A fitted model's guesses for possibly hypothetical materials (not first-principles results):

We ran ML-r²SCAN+U and HSE06 on the barium yttrium cobalt fluoride Ba2YCo2F11 (space group P21/c) and found that its static dielectric constant is 9.6.